Task: estimate the ML-DFT (r2SCAN) result for Mn-Nb-Si glass (26 at.% Nb and 15 at.% Si, balance Mn) (remark: a learned potential made the glass).
Answer: energy of formation 0.02 eV atom⁻¹

Q: What does ML-r2SCAN+rVV10 give for amorphous Sb44Sr9S40Te7 (remark: a learned potential made the glass)?
A: The energy of formation is -0.35 eV atom⁻¹.

Task: estimate the ML-r2SCAN+rVV10 result for Se-Ge-Sb glass (14 at.% Ge and 8 at.% Sb, balance Se) (remark: a learned potential made the glass).
Answer: energy of formation -0.08 eV atom⁻¹

Q: What does ML-r2SCAN+rVV10 give for amorphous In15Ga5Te80 (remark: a learned potential made the glass)?
A: The energy of formation is -0.09 eV atom⁻¹.

Task: estimate the ML-r2SCAN+rVV10 result for amorphous Cu64Si28In8 oxide (remark: a learned potential made the glass).
Answer: energy of formation -1.89 eV atom⁻¹

Q: What does ML-DFT (r2SCAN) give for W-Cu-Al glass (26 at.% Cu and 11 at.% Al, balance W) (remark: a learned potential made the glass)?
A: The energy of formation is 0.34 eV atom⁻¹.

Task: estimate the ML-r2SCAN+rVV10 result for amorphous Si70Ca30 oxynitride with 50% N (remark: a learned potential made the glass).
Answer: energy of formation -2.14 eV atom⁻¹

Task: estimate the ML-r2SCAN+rVV10 result for La-doped B2O3 glass (12 cation % La) (remark: a learned potential made the glass).
Answer: energy of formation -2.73 eV atom⁻¹

Q: What does ML-r2SCAN+rVV10 give for Y-H glass (6 at.% H, balance Y, 2.249 g/cm3) (remark: a learned potential made the glass)?
A: The energy of formation is 0.05 eV atom⁻¹.

Q: What does ML-r2SCAN+rVV10 give for Se-Si-As glass (39 at.% Si and 21 at.% As, balance Se) (remark: a learned potential made the glass)?
A: The energy of formation is -0.18 eV atom⁻¹.

Q: What does ML-r2SCAN+rVV10 give for HfSrON glass (23.5 at.% Hf, 18.4 at.% Sr, 43.6 at.% O and 14.5 at.% N) (remark: a learned potential made the glass)?
A: The energy of formation is -2.99 eV atom⁻¹.

Q: What does ML-r2SCAN+rVV10 give for amorphous Si68Ba21Al11 oxynitride with 16% N (remark: a learned potential made the glass)?
A: The energy of formation is -2.77 eV atom⁻¹.

Task: estimate the ML-r2SCAN+rVV10 result for amorphous Si70Y22Ca8 oxynitride with 22% N (remark: a learned potential made the glass).
Answer: energy of formation -2.76 eV atom⁻¹

Q: What does ML-r2SCAN+rVV10 give for calcium hafnium oxide glass (Ca0.86Hf0.14O1.14) (remark: a learned potential made the glass)?
A: The energy of formation is -3.15 eV atom⁻¹.

Task: estimate the ML-r2SCAN+rVV10 result for amorphous C79H21 at 2.692 g/cm³ (remark: a learned potential made the glass).
Answer: energy of formation 0.44 eV atom⁻¹

Q: What does ML-DFT (r2SCAN) give for Fe-Co-Si glass (26 at.% Co and 9 at.% Si, balance Fe) (remark: a learned potential made the glass)?
A: The energy of formation is 0.00 eV atom⁻¹.